Estimates, from a fitted model

Columns: ML-estimated bandgap [eV]; ML-estimated coefficient of thermal conductivity [W/(m K)]; ML-estimated bulk modulus [GPa]; ML-estimated shear modulus G [GPa]; ML-estimated static relative permittivity
LaBiP2O8 = 4.81, 1.8, 95, 43.4, 18
K3(Ag4Se3)2 = 1.01, 0.39, 34.9, 12.8, 14
Zr6NiGeN10 = 1.88, 4.3, 214, 103, 28
La4GaSbS9 = 2.27, 0.8, 56, 26.8, 19
Au2TeO6 = 1.98, 9, 76, 37.7, 9
Nd0.25La0.75S2 = 1.99, 1.2, 72, 37.1, 19
HgSb3Mo2O12 = 2.84, 1.3, 52, 25.9, 25
Bi2S0.92Se0.08I2O11 = 3.74, 0.8, 47.2, 21.3, 21
LiYSe14 = 1.50, 0.72, 21.3, 10.7, 13
EuBr2 (P21/c) = 3.50, 1.0, 28.0, 12.2, 7.8
Cu1.46Ag0.54ZnSnS4 (I-4) = 1.48, 2.0, 66, 26.8, 10
Tb4GaPS9 (Aea2) = 2.46, 1.0, 68, 32.6, 15
Sr3AlSe4Cl (Pnma) = 3.55, 0.8, 40.7, 22.2, 11
SrGa2GeS6 = 3.24, 1.0, 43.6, 22.5, 12
VS1.95Te0.05 = 0.52, 3.7, 52, 27.1, 28
Fe0.335Ni0.335Se2 = 0.67, 2.1, 52, 30.1, 16
Pb2NdSi3O6 = 2.44, 4.5, 69, 34.6, 16
Bi2SCl2O11 = 4.42, 1.0, 35.8, 16.2, 17
AlAs2 = 1.08, 6.0, 63, 42.5, 18
ZnGe0.96Sn0.04As2 = 1.10, 8, 69, 40.0, 14
Rb0.4K0.6I = 5.71, 1.4, 11.5, 5.5, 5.0
Na0.7K0.3VO3 = 2.83, 2.0, 36.1, 19.1, 9
Cd4Sb2Cl3 = 1.91, 0.9, 34.4, 11.8, 16
SnSe0.15S1.85 = 1.98, 2.9, 31.7, 21.7, 14
Eu0.1Ba0.9HgGdSe3 = 2.19, 0.69, 44.2, 22.4, 16
Cs2WO3.35Cl2.65 = 3.92, 0.8, 13.7, 6.1, 5.8
Ag6AsS5Cl = 1.48, 0.24, 44.3, 11.7, 13
neodymium aluminum garnet (Nd3Al5O12) = 5.94, 9, 178, 103, 11
AsS0.36Se0.64 = 1.88, 1.0, 14.0, 8.9, 15
Mn5.6Sr2.4Cl3O10 = 1.73, 2.4, 68, 37.3, 11
Li0.5Zn0.33Ge1.67Ga0.5N3 = 3.42, 12, 148, 90, 10
MgScAgSe3 = 1.70, 1.0, 59, 24.9, 18